Predictions of a model fitted to DFT for materials that may not exist (not first-principles results)

At the ML-DFT-r2SCAN level, CoCr$_2$Se$_2$ (space group Ibam) shows a largest spin magnetic moment in an atom-centered sphere of 3.1 Bohr magnetons.

At the ML-DFT-r2SCAN level, LiPd2Ge (space group Cmcm) shows a Debye-averaged speed of sound of 2.3 km s⁻¹.

At the ML-DFT-r2SCAN level, AsLa$_4$Rh$_5$ (space group P4/mmm) shows a C11 of 135 GPa.

At the ML-r²SCAN+rVV10 level, C2/m TaAs2(100) on I4/mmm Sr4P2O(001), fit 4 shows an interface dipole of 2.3 eV.

At the ML-DFT-r2SCAN level, As$_6$Hf$_2$Zr (space group Pcca) shows a Debye-averaged speed of sound of 3.1 km s⁻¹.

At the ML-DFT-r2SCAN level, LaPtZn (space group Cmcm) shows an E$_{coh}$ with spin-orbit coupling of 4.4 eV per atom.

According to ML-r²SCAN+U shifted to the HSE06 gap, O$_7$Zn$_6$ (space group P$\bar{1}$) has a direct absorption onset at α = 1 μm⁻¹ of 2.4 eV.

According to ML-r²SCAN+rVV10, against HSE06's band edges, Zn at the Al position (ZnAl) in AlBrS (space group Pmmn) has a distance of the deepest charge transition level from the closer band edge of 1.0 eV.